Estimated by a model fitted to DFT

tetragonal Nb4O5(100) on tetragonal YSi2(001) by estimated r²SCAN+rVV10 → work of separation W_sep 2.79 J m⁻²
Tl(0001)/RuO2(110) interface by estimated r²SCAN+rVV10 (remark: this method has passed no lab check, and failed one on pairs that react) → work of separation W_sep 1.36 J m⁻²
tetragonal BaHCl(001) on cubic Mg3NF3(100) by estimated r²SCAN+rVV10 → work of separation W_sep 0.6 J m⁻²
hexagonal FeSn(0001) on cubic Rh(111) by estimated r²SCAN+rVV10 → work of separation W_sep 4.97 J m⁻²
tetragonal MoO2(001) on tetragonal MnGa(001) by estimated r²SCAN+rVV10 → work of separation W_sep 2.7 J m⁻²
P-62m TaN(11-20) on P4/nmm NdOCl(001) by estimated r²SCAN+rVV10 (remark: this method failed a lab check: work of separation) → work of separation W_sep 0.39 J m⁻²
cubic ZnSe(110) on cubic ScPtSb(110) by estimated r²SCAN+rVV10 → work of separation W_sep 0.89 J m⁻²
Zn(0001)/Mo2B(101) interface by estimated r²SCAN+rVV10 (remark: this method has passed no lab check, and failed one on pairs that react) → work of separation W_sep 3.14 J m⁻²
Zn(0001)/YSi(111) interface by estimated r²SCAN+rVV10 (remark: this method has passed no lab check, and failed one on pairs that react) → work of separation W_sep 1.59 J m⁻²
P63/mcm Ti5Si3(10-10) on P4/nmm BiOF(001) by estimated r²SCAN+rVV10 (remark: this method failed a lab check: work of separation) → work of separation W_sep 2.54 J m⁻²
Fm-3m Pd(110) on I4/mcm Mo5Si3(110) by estimated r²SCAN+rVV10 → work of separation W_sep 4.89 J m⁻²
orthorhombic CaAg(111) on TiSi2(111) [Fddd] by estimated r²SCAN+rVV10 → work of separation W_sep 1.84 J m⁻²
tetragonal Ta5Si3(110) on cubic La(111) by estimated r²SCAN+rVV10 → work of separation W_sep 3.14 J m⁻²
tetragonal BaNb7O9(001) on cubic CdTe(100) by estimated r²SCAN+rVV10 (remark: this method failed a lab check: work of separation) → work of separation W_sep 0.79 J m⁻²
tetragonal CaZnF4(101) on cubic Mg2Sn(110) by estimated r²SCAN+rVV10 → work of separation W_sep 1.59 J m⁻²
rhombohedral HgIn(01-12) on tetragonal ZnSb2O6(100) by estimated r²SCAN+rVV10 (remark: this method failed a lab check: work of separation) → work of separation W_sep 1.22 J m⁻²